compound & symmetry & case & theory & remark & result \\
\hline
MgPd2Sc3 & P4/mmm, no. 123 & - & ML-DFT (r2SCAN) & - & elastic tensor component C13 65 GPa \\
Au4Pd17Y3 & Fmm2, no. 42 & - & ML-DFT (r2SCAN) & - & magnetization M 0.000 μ_B/atom \\
glassy tantalum niobium lead oxide (Ta0.52Nb0.25Pb0.23O2.155) & - & - & ML-r2SCAN+rVV10 & a learned potential made the glass & avg. CN of cations 5.73 \\
LaB6 on ZnS(110) & - & - & ML-r2SCAN with HSE06 band edges & this method failed a lab check & p-type barrier height 2.18 eV \\
In2Li2S6Si & Cc, no. 9 & at a temperature of 300 K & ML-DFT (r2SCAN) & - & median heat-carrier lifetime 25.6 ps \\
SiCl4 & P21/c & - & ML-r2SCAN+rVV10 & - & ratio of bulk to shear moduli (K/G) 1.66 \\
Br8CdCl3Sb3 & C2/m, no. 12 & - & ML-r2SCAN+SOC & - & spin splitting of the conduction band 0.0 meV \\
Mg4Nb2O9 (0001) on top of NaBiO3 (0001) & - & - & ML-r2SCAN+rVV10 with HSE06 band edges & - & conduction band offset of Mg4Nb2O9 with respect to NaBiO3 3.78 eV \\
Br3Cl3K2Ti & Pbcm, no. 57 & - & ML-r2SCAN+rVV10 & - & vibrational free energy F_vib at T = 100 K 16.5 meV per atom \\
Cs2Sb2SrYb & P-4m2, no. 115 & - & ML-r2SCAN+rVV10 shifted to the HSE06 gap & - & η_max of an ideal 0.5 μm thick solar cell (direct transitions only) 20.6 % \\
BiGa2Zn5 & I4/mcm, no. 140 & - & ML-DFT (r2SCAN) & - & hyperbolic bandwidth 0.000 eV \\
Ag9Pd2Sr3 & Immm, no. 71 & - & ML-DFT (r2SCAN) & - & reflectance at 650 nm 67.2 % \\
AsBi2S & R-3m, no. 166 & - & ML-r2SCAN+rVV10 & - & Poisson's ratio 0.388 \\
GdO14SnTi3Y3 & Cc, no. 9 & at a temperature of 300 K & ML-DFT (r2SCAN) & - & percentage contribution of tunneling to thermal conductivity 36.7 \\
La2(SO4)3 & R-3c & at 300 K & ML-DFT (r2SCAN) & - & thermal diffusivity of the lattice 0.48 mm²/s \\
La2Sr9Ti3Zr4 & Pm, no. 6 & - & ML-DFT (r2SCAN) & - & root-mean-square Fermi velocity 1.83 ×10⁵ m/s \\
Ca2MnO6Sc & P21/c, no. 14 & - & ML-r2SCAN+U & - & zero-point energy 61.9 meV per atom \\
BaF6MgV & P-31c, no. 163 & at a temperature of 300 K & ML-r2SCAN+U & - & lattice thermal conductivity κL for 100 nm grains 1.85 W/m·K \\
AlHf4La5 & P4/mmm, no. 123 & - & ML-DFT (r2SCAN) & - & interband part of Im ε(ω) at a photon energy of 0.5 eV 77 \\
AsHfRu7Sc2V5 & P4mm, no. 99 & - & ML-DFT (r2SCAN) & - & DOS at the Fermi level 0.576 per eV per atom \\
AgPt2Ti4 & C2, no. 5 & - & ML-DFT (r2SCAN) & - & Poisson's ratio 0.331 \\
Au4Ga2Sc3 & C2/m, no. 12 & - & ML-DFT (r2SCAN) & - & volume-specific absorption cross-section σ_abs/V of a small sphere in H₂O (700–1350 nm) 6.14 μm²/μm³ \\
AlCo2ScY & Pm-3, no. 200 & - & ML-DFT (r2SCAN) & - & V/N 17.7 Å³/atom \\
NbGe2 on ZnO(0001) & - & - & ML-r2SCAN with HSE06 band edges & this method failed a lab check & p-type barrier height 2.81 eV \\